Sc2CoIn (space group P4/mmm, No. 123) by ML-r2SCAN => stiffness matrix element C33 122 GPa
Sc3Co2Zn (space group P4/mmm, No. 123) by ML-r2SCAN => max. atomic-sphere spin moment m_s 1.31 Bohr magnetons